Machine-learning estimates, not calculations

aluminium nitride, antimony–potassium complex (Sb$_{Al}$–K$_{i}$) by ML-estimated HSE06 (remark: shallow levels aren't counted) → (3+/+) defect level above the top of the valence band 2.9 eV
3C-SiC [F-43m], Al on Si's site next to interstitial Ni by ML-estimated HSE06 (remark: shallow levels aren't counted) → acceptor ionization energy (0/-) 1.59 eV
α-aluminium oxide [R$\bar{3}$c], niobium–niobium complex (Nb$_{Al}$–Nb$_{Al}$) by ML-HSE06 (remark: shallow levels aren't counted) → (3+/2+) defect level above the top of the valence band 3.01 eV
beta-gallia [C2/m], manganese–silicon complex (Mn$_{Ga}$–Si$_{Ga}$) by ML-predicted HSE06 (remark: shallow levels aren't counted) → (+/0) defect level above the top of the valence band 2.36 eV